Hg₂GeTe₄(1 0 0) (P4̄2m, tetragonal)
functional: ML-r2SCAN+rVV10
γ_surf: 0.34 J/m2

Ge₅Hg₂ (I4/mmm, tetragonal)
functional: ML-r²SCAN
unscreened plasma frequency: 4.88 eV

TlPbCl3 (R3m)
functional: ML-r2SCAN+rVV10
remark: without LO-TO splitting
ω_max(Γ): 203 1/cm

CsRbK₂OCl₂ (I4mm, tetragonal)
functional: ML-r2SCAN+rVV10
mh: 1.70 mₑ